* CsK2RbSe6 in P21: ML-r2SCAN+rVV10 estimated electronic band gap 1.14 eV
* hexagonal Si₆P₂H₃C₈ in P6₃: ML-LAK E_f -0.11 eV per atom
* tetragonal lithium mercury aluminum telluride (LiHgAlTe₃) in P-4, neutral lithium vacancy (V_{Li}), Li-rich: ML-r2SCAN+rVV10 ΔEf 2.39 eV
* triclinic VMo₆PW₆O₁₆ (100) surface in P1: ML-RPBE DFT (RPBE) adsorption energy for H* -0.41 eV